Within ML-HSE06 + SOC, GaAs/AlP0.75Sb0.25 on Ge(110) (remark: this method failed a lab check) is found to have a valence band offset ΔEv (positive if lower in AlP0.75Sb0.25) of 0.35 eV.
the WC(10-10)/Ba2ZnN2(001) interface, fit 2 was studied in ML-r2SCAN+rVV10 (remark: this method failed a lab check), where its work of interfacial separation equals 1.11 J m⁻².
CdF2(110) on top of Ga7Te10(01-12) was studied in ML-r2SCAN+rVV10 with HSE06 band edges, where its valence band offset ΔEv (positive if lower in Ga7Te10) equals -4.39 eV.
A (001)-oriented surface of monoclinic GeS2 (germanium disulfide) in P21/c was studied in ML-r2SCAN+rVV10, where its valence band maximum below the vacuum level equals 6.73 eV.
Within ML-r2SCAN+U, Sr2La2NiMnO8 in C2/m is found to have a formation energy from the elements of -2.92 eV/atom.
melt-quenched amorphous Sn0.55Sb0.3As0.15 was studied in ML-r2SCAN+rVV10 (remark: a learned potential made the glass), where its formation energy equals 0.10 eV/atom.
a bilayer of VAg2S4 was studied in ML-r2SCAN+rVV10 (remark: this method failed a lab check), where its interlayer separation energy equals 0.307 J m⁻².
NaPbNdIrO6 in P-42m was studied in ML-r2SCAN (remark: without LO-TO splitting), where its highest-frequency Γ mode without LO–TO splitting equals 676 1/cm.
ZnTe(110) covered by Be2Fe was studied in ML-r2SCAN with HSE06 band edges (remark: this method failed a lab check), where its electron Schottky barrier equals 0.87 eV.
Within ML-r2SCAN+rVV10, melt-quenched amorphous Te0.66As0.24Sb0.1 (remark: a learned potential made the glass) is found to have a modulus of elasticity in tension of 19.8 GPa.
Within ML-HSE06, an O-site vacancy (V_O) in triclinic CaGeO3 (calcium metagermanate) in P-1 (remark: further charges may be stable) is found to have a trap level Et − Ev (+1/0) of 2.32 eV.
Within ML-r2SCAN, a neutral Si-site vacancy (V_Si) in orthorhombic ruthenium sesquisilicide (at the Si-rich extreme) is found to have an E_form of 3.10 eV.
Within ML-r2SCAN with HSE06's shift, melt-quenched amorphous silicon magnesium oxynitride (Mg/(Si+Mg) = 0.28, N/(N+O) = 0.51) (remark: a learned potential made the glass; this method failed a lab check) is found to have an estimated E_Tauc of 5.05 eV.
rhombohedral Tl7CoI12 in R-3 was studied in ML-r2SCAN+rVV10, where its electron effective mass m* equals 6.9 m_0.
BP(111)A covered by MoP(0001), fit 3 was studied in ML-r2SCAN+rVV10 with HSE06 band edges (remark: this method failed a lab check), where its electron Schottky barrier equals 1.11 eV.
Within ML-r2SCAN+rVV10 with HSE06 band edges, hexagonal BN(0001) covered by YPt2(111) (remark: this method failed a lab check) is found to have an electron Schottky barrier of 2.07 eV.
Within ML-r2SCAN, Zr4RhIr2 in R-3m is found to have a ρ(300 K) of 24.9 uOhm cm.
A neutral O-site vacancy (V_O) in orthorhombic K2HfMoO6 in Pna21 (at the O-rich extreme) was studied in ML-r2SCAN, where its E_form equals 4.43 eV.
melt-quenched amorphous silicon strontium titanium oxynitride (Sr/(Si+Sr+Ti) = 0.19, Ti/(Si+Sr+Ti) = 0.13, N/(N+O) = 0.63) was studied in ML-r2SCAN+rVV10 (remark: a learned potential made the glass), where its density equals 3.38 g/cm^3.
amorphous Si52Y48 oxide was studied in ML-r2SCAN (remark: a learned potential made the glass), where its formation energy equals -3.35 eV/atom.
Within ML-r2SCAN with HSE06 band edges, AlN(0001) covered by Mo3Ge (remark: this method failed a lab check) is found to have an electron Schottky barrier of 2.35 eV.
Within ML-r2SCAN+U, the (01-15) surface of CuBe2CoO4 in R-3m is found to have a specific surface energy of 1.81 J m⁻².
monoclinic SnIrSe in P21 was studied in ML-r2SCAN, where its electron effective mass m* equals 1.56 m_0.
Within ML-r2SCAN, a (1-10)-oriented surface of triclinic Th3SnO8 in P1 is found to have a specific surface energy of 1.12 J m⁻².